Compound; Space group; Theory; Energy harvesting figure of merit in the optimum orientation [GPa]
rhombohedral Gd15Bi16InO48; R3; ML-r2SCAN; 4.2